monolayer MoTe2 on RuAl(110) by ML-r2SCAN+rVV10 with HSE06 band edges (remark: this method failed a lab check) => Φ_Bn 0.68 eV
La3RhIn2Al3 (P-62m), (11-21)-oriented surface by ML-r2SCAN => surface formation energy 1.00 J m⁻²